Predictions of a model fitted to DFT for possibly hypothetical materials (not first-principles results):

Within ML-r2SCAN, amorphous W66Cu24Hf10 (remark: a learned potential made the glass) is found to have an energy of formation ΔEf of 0.37 eV/atom. Within ML-r2SCAN, the Si(111)/CuAl interface is found to have an interfacial energy σ of 1.02 J m-2.